These calculated values have been blurred a little, so none is exact

rhombohedral LaAlO3 (R-3c), vacancy of Al next to a vacancy of O
functional: approximate HSE06
remark: the host may rearrange around v_Al–v_O(+3); the host may rearrange around v_Al–v_O(+2)
(3+/2+) CTL below the CBM: 5.11 eV